Machine-learning estimates, not calculations

rhombohedral RbSmO2(10-14) with a CuAu-I-type MnPt(110) overlayer
functional: ML-predicted r2SCAN+rVV10
remark: this method failed a lab check: work of separation
W_sep: 1.37 J m-2

tetragonal SrHCl(001) with a MAX-phase V2GaC(0001) overlayer
functional: ML-predicted r2SCAN+rVV10
remark: this method failed a lab check: work of separation
W_sep: 0.77 J m-2